Machine-learning estimates, not calculations

Task: estimate the estimated r2SCAN result for Cr(Co) diffusing via V(Co) in Co (P63/mmc) (hcp).
Answer: activation energy for migration 0.77 eV

Q: What does surrogate r2SCAN give for S_i^-2 in ZnO (wurtzite)?
A: The activation energy for migration is 0.95 eV.

Q: What does ML-HSE06 give for the first-neighbour pair formed by the Ni_i defect and Zr at a site normally held by Ga in beta-Ga2O3 (C2/m)?
A: The binding energy (attraction positive) for Zr_Ga(+1) + Ni_i(+2) → Zr_Ga–Ni_i(+3) is -0.91 eV.

Q: What does ML-predicted HSE06 give for K replacing an Al atom beside C replacing a N atom in wurtzite AlN?
A: The reaction energy gain for C_N(+1) + K_Al(0) → C_N–K_Al(+1) is 2.64 eV.

Q: What does surrogate HSE06 give for the P_Si-Zn_Si complex in alpha-quartz SiO2 (P3221) (remark: shallow levels aren't counted)?
A: The transition level above valence band (+1/0) is 0.86 eV.

Task: estimate the surrogate HSE06 result for an extra, interstitial beryllium atom next to a Na_i interstitial in rock-salt MgO.
Answer: energy gain upon Be_i(0) + Na_i(+1) → Be_i–Na_i(+1) 0.34 eV

Task: estimate the surrogate HSE06 result for the nearest-neighbour configuration of Sn on the Ca sublattice and N occupying one F site in fluorite CaF2.
Answer: binding energy of the neutral pair 5.94 eV

Q: What does surrogate HSE06 give for Si occupying one C site and one Zn atom in place of a host C atom side by side in diamond (remark: shallow levels aren't counted)?
A: The position of the -1/-2 level above the VBM is 4.33 eV.

Q: What does estimated HSE06 give for the Ni interstitial in charge state +1 in wurtzite GaN?
A: The migration barrier is 0.85 eV.

Q: What does ML-predicted r2SCAN give for C_O + V_O complex [+2] in hafnon, HfSiO4?
A: The migration barrier is 2.29 eV.

Task: estimate the estimated HSE06 result for a F atom occupying a S site paired with substitutional Lu on the Mo sublattice in 2H-MoS2 (P63/mmc).
Answer: binding energy for F_S(0) + Lu_Mo(-1) → F_S–Lu_Mo(-1) 0.89 eV

Task: estimate the estimated HSE06 result for a complex of the In_Ge substitutional defect and substitutional Zn on the Ge site at nearest-neighbour separation in germanium (remark: shallow levels aren't counted).
Answer: ε(-2/-3) referenced to the valence band edge 0.61 eV

Q: What does ML-HSE06 give for a single C atom replacing Zn directly beside Hf at a site normally held by Zn in zinc-blende ZnTe?
A: The binding energy, neutral complex from neutral partners is 0.94 eV.

Q: What does surrogate r2SCAN give for mobile interstitial As in charge state +1 in In2O3 (Ia-3) (bixbyite)?
A: The migration enthalpy is 1.14 eV.

Task: estimate the ML-estimated HSE06 result for N at an O site paired with a missing O atom in baddeleyite-type HfO2 (remark: shallow levels aren't counted).
Answer: transition level above valence band (-1/-2) 5.57 eV

Q: What does ML-r2SCAN give for vacancy-mediated Nb_C (V_C partner) with charge -2 in SiC (3C)?
A: The rate-limiting migration barrier is 4.21 eV.

Q: What does ML-r2SCAN give for interstitial F in TiC (Fm-3m) (rock-salt)?
A: The migration energy is 2.72 eV.

Q: What does surrogate HSE06 hybrid DFT give for a complex of substitutional O on the As site and vanadium in an interstitial position in GaAs (remark: shallow levels aren't counted)?
A: The transition level above valence band (+1/0) is 0.64 eV.

Task: estimate the estimated HSE06 result for a Cl atom occupying an O site next to a Na_i interstitial in quartz-type GeO2.
Answer: binding energy at E_F = the conduction band's bottom 1.29 eV

Task: estimate the ML-estimated HSE06 result for O at an interstitial site and Zr substituting for Si side by side in β-Si3N4.
Answer: fixed-charge binding energy (q = -2) 1.25 eV

Q: What does ML-r2SCAN give for the +1 state of interstitial Pt in zinc-blende BAs?
A: The kinetic barrier to long-range diffusion is 1.27 eV.

Q: What does estimated r2SCAN give for As on the Ti site paired with a Ti vacancy in Ti (hcp)?
A: The kinetic barrier to long-range diffusion is 0.95 eV.

Q: What does ML-predicted HSE06 give for Ni on interstitial sites [+1] in Si (diamond-cubic)?
A: The migration energy is 0.22 eV.

Q: What does ML-HSE06 give for a complex of Si on the O sublattice and the N_i defect at nearest-neighbour separation in ceria (CeO2) (Fm-3m)?
A: The binding energy associated with Si_O(+2) + N_i(-1) → Si_O–N_i(+1) is 2.19 eV.

Q: What does surrogate r2SCAN give for the -2 state of vacancy-mediated Sn_Zn (V_Zn partner) in ZnSe (F-43m) (zinc-blende)?
A: The long-range migration barrier is 1.58 eV.

Q: What does ML-predicted HSE06 give for Zn on Hf's site next to a vacancy of Hf in Hf0.5Zr0.5O2 in hafnia's polar orthorhombic form, with Hf and Zr in alternate (001) planes?
A: The binding energy associated with Zn_Hf(0) + v_Hf(0) → Zn_Hf–v_Hf(0) is 1.4 eV.

Task: estimate the ML-estimated HSE06 result for a nearest-neighbor pair of titanium on the lanthanum site and cadmium at an aluminum site in rhombohedral LaAlO3 (R-3c).
Answer: complex binding energy for total charge +1 0.59 eV

Q: What does surrogate HSE06 give for Be on Zr's site next to interstitial H in monoclinic ZrO2?
A: The stabilization energy of the pair in Be_Zr(-2) + H_i(-1) → Be_Zr–H_i(-3) is 0.06 eV.

Task: estimate the estimated HSE06 result for arsenic substituting for phosphorus paired with zinc on the gallium site in zinc-blende GaP.
Answer: binding energy (positive if they attract) (Fermi level at the conduction band's bottom) 0.02 eV

Task: estimate the estimated HSE06 result for a complex of an Y_Si substitution and Zn at a Si site in zircon-type ZrSiO4.
Answer: reaction energy gain for Y_Si(0) + Zn_Si(0) → Y_Si–Zn_Si(0) 0.77 eV

Q: What does estimated hybrid DFT (HSE06) give for a complex of an interstitial vanadium atom and Re at the Sc position in cubic Sc2O3 (Ia-3) (remark: shallow levels aren't counted)?
A: The (4+/3+) charge transition level above the VBM is 2.28 eV.

Task: estimate the ML-HSE06 result for the 1NN complex of interstitial Cr with substitutional Lu on the Ga site in InGaZnO4 (P2/m) (an ordered alloy) (remark: shallow levels aren't counted).
Answer: ε(+2/+1) above the valence band maximum 1.95 eV